Q: What does ML-r²SCAN give for the (01-111) surface of Y3PrN4 (R-3m, #166) (from the bulk band edges) (remark: 4f levels left out)?
A: The ionisation energy is 3.1 eV.

Q: What does ML-HSE give for a Bi monovacancy (VBi) in Sr2BiAlSe5 (Cmc21, #36) (remark: further charges may be stable)?
A: The (0/−) charge transition level above the VBM is 0.6 eV.

Q: What does ML-r²SCAN give for Sc2TbAs (P21/m, #11)?
A: The heat of formation is -0.8 eV/atom.

Q: What does ML-r2SCAN+rVV10 give for a HfSiS contact to ML PbI2?
A: The rigid work of separation is 0.2 J m⁻².

Task: estimate the ML-r²SCAN result for the (010) surface of Zn2GaTiSiN5 (C2221, #20).
Answer: surface energy per unit area 1.8 J m⁻²

Q: What does ML-r²SCAN give for FeB4 on Si(111), with segregated Ag?
A: The interfacial energy γ is 1.4 J m⁻².

Task: estimate the ML-r²SCAN result for the (001) surface of NaCuSi (Pnma).
Answer: surface energy per unit area 0.6 J m⁻²

Q: What does ML-r2SCAN+U+rVV10 give for Ruddlesden-Popper K3Mn2F7?
A: The average electron effective mass is 0.5 mₑ.

Task: estimate the ML-HSE06+SOC result for half-Heusler NbIrSn.
Answer: effective mass of holes 0.7 mₑ

Task: estimate the ML-r²SCAN result for Ti at infinite dilution in fcc copper.
Answer: dissolution energy from the elemental solute 0.3 eV

Q: What does ML-r²SCAN give for C5H12O4 (I-4, #82)?
A: The effective mass of holes is 10 mₑ.

Task: estimate the ML-r²SCAN result for ZrCr2/AlGaAs2(001).
Answer: interfacial energy γ 0.0 J m⁻²

Task: estimate the ML-HSE06+SOC result for the SiGe (Ge content 62.5%)/SiGe (Ge content 56.25%) heterojunction grown on Si0.25Ge0.75(001) (remark: this method failed a lab check).
Answer: conduction band offset ΔE_c (positive if lower in Si0.375Ge0.625) -0.1 eV

Task: estimate the ML-r2SCAN+rVV10 result for glassy germanium-arsenic-tellurium-sulfur (48 at.% Ge, 10 at.% As, 30 at.% Te and 12 at.% S) (remark: a learned potential made the glass).
Answer: E_form 0.0 eV/atom

Task: estimate the ML-r2SCAN+rVV10 with HSE06 band edges result for orthorhombic Ag2BaSnS4(001) covered by cubic BaO(100).
Answer: valence band offset ΔE_v (positive if lower in Ag2BaSnS4) -0.3 eV

Task: estimate the ML-HSE result for glassy arsenic-antimony-sulfur (18 at.% As, 11 at.% Sb and 71 at.% S) (remark: a learned potential made the glass).
Answer: estimated band gap excluding tail states 2.4 eV